(110) AgInPo2 surface in I-42d, from the bulk band edges
functional: ML-hybrid DFT (HSE06)
VBM depth below vacuum: 5.02 eV

AlN (0001)–Be5Au interface
functional: ML-DFT (r2SCAN)
interfacial energy γ: 1.36 J/m2

CoNb4S4 in C2/m
functional: ML-DFT (r2SCAN)
remark: without LO-TO splitting
highest optical phonon frequency at Γ: 381 1/cm

film of cubic LuMg (110) on cubic NaCl (100)
functional: ML-r2SCAN+rVV10
remark: this method failed a lab check
work of separation: 0.36 J/m2

crystalline HfNbC2 on amorphous Al2O3 with 2 O/nm² between them
functional: ML-DFT (r2SCAN)
remark: a learned potential made the glass; this method failed a lab check
metal gate effective work function: 5.41 eV

Mg2SCl2 in P-3m1
functional: ML-r2SCAN+rVV10
mh*: 1.97 mₑ

CaMnGe in P4/nmm
functional: ML-DFT (r2SCAN)
E_f: -0.62 eV atom⁻¹

RbRaTaS4 in P63/m, neutral vacant S site, S-rich
functional: ML-DFT (r2SCAN)
energy of formation: 3.97 eV